Estimated by a model fitted to DFT

Calculations on I4/m Zr5Te4(100) on R-3m RbSmO2(10-14) with ML-r2SCAN+rVV10 (remark: this method failed a lab check: work of separation) yield a work of separation (WoS) of 0.47 J/m^2.
With ML-r2SCAN+rVV10, we obtain for a film of Nb5Te4(100) on LiPb(01-12) a work of separation (WoS) of 0.36 J/m^2.
With ML-r2SCAN+rVV10, we obtain for a film of WC(10-10) on PtSe2(0001) a work of separation (WoS) of 0.6 J/m^2.
With ML-r2SCAN+rVV10, we obtain for a film of Ag(100) on MgRh2O4(110) (remark: this method failed a lab check: work of separation) a work of separation (WoS) of 2.09 J/m^2.
With ML-r2SCAN+rVV10, we obtain for I41/amd Sn(110) on Fm-3m CaTe(100) (remark: this method failed a lab check: work of separation) a work of separation (WoS) of 0.43 J/m^2.
Calculations on a film of Nb6C5(11-1) on PdCoO2(0001) with ML-r2SCAN+rVV10 yield a work of separation (WoS) of 4.46 J/m^2.
Calculations on a film of NiB(010) on KTbS2(0001) with ML-r2SCAN+rVV10 (remark: this method failed a lab check: work of separation) yield a work of separation (WoS) of 0.34 J/m^2.
With ML-r2SCAN+rVV10, we obtain for I4/mmm TiAl3(001) on Pnma La2TiO5(100) (remark: this method failed a lab check: work of separation) a work of separation (WoS) of 1.9 J/m^2.